Machine-learning estimates, not calculations

compound; functional; remark; ideal work of separation [J/m²]
Os(0001)/SrMoO₄(001) interface; ML-estimated r²SCAN+rVV10; this method failed a lab check: a work of adhesion's change between two substrates; 0.95
TaP(101)/Au(111) interface; ML-estimated r²SCAN+rVV10; -; 2.56
Fd-3m NdPt2(110) on P42/mnm MoO2(101); ML-estimated r²SCAN+rVV10; -; 2.77
Ag₂BaS₂(0001)/hexagonal CdS(0001)A interface; ML-estimated r²SCAN+rVV10; -; 0.76
NbAs(103)/Pt₂Te₃(0001) interface; ML-estimated r²SCAN+rVV10; -; 0.69
P63/mmc Ru(10-10) on I4/mcm TiSb2(101); ML-estimated r²SCAN+rVV10; -; 3.57
Zr₂Si(101)/NiSi(001) interface; ML-estimated r²SCAN+rVV10; -; 3.82
Zr₅Te₄(100)/LaCd(110) interface; ML-estimated r²SCAN+rVV10; -; 1.12
Pnma Pt2Ge3(100) on Pm-3m Ti3AlC(100); ML-estimated r²SCAN+rVV10; -; 3.66
SrMg₂Bi₂(101̄1)/Xe(111) interface; ML-estimated r²SCAN+rVV10; -; 0.16
SnS(100)/LaCuO₂(011̄2) interface; ML-estimated r²SCAN+rVV10; -; 0.62
P-3m1 TiTe2(0001) on P21/c LaVO4(010); ML-estimated r²SCAN+rVV10; this method failed a lab check: work of separation; 0.25